These calculated values have been blurred a little, so none is exact

4H-carborundum, complex of B replacing C and Cl replacing C by approximate HSE06 → pairing energy (B<sub>C</sub><sup>-</sup> + Cl<sub>C</sub><sup>+</sup> -> (B<sub>C</sub>–Cl<sub>C</sub>)<sup>0</sup>, isolated defects minus complex) 0.22 eV
monoclinic gallia, complex of Ca replacing Ga and Zn replacing Ga by approximate HSE06 → pairing energy (Ca<sub>Ga</sub><sup>0</sup> + Zn<sub>Ga</sub><sup>0</sup> -> (Ca<sub>Ga</sub>–Zn<sub>Ga</sub>)<sup>0</sup>, isolated defects minus complex) 0.57 eV
monoclinic hafnium dioxide, complex of C replacing O and Ca replacing Hf by approximate HSE06 (remark: the host may rearrange around Ca_Hf(0)) → pairing energy (neutral pair from neutral constituents, isolated defects minus complex) 5.21 eV